Output of a DFT surrogate for materials that may not exist:

Within ML-r²SCAN+rVV10 with HSE06 band edges, Pm-3m LaAlO3(110) on R-3m SrCN2(01-12), fit 2 is found to have a valence band step from SrCN₂ to LaAlO₃ of -0.79 eV.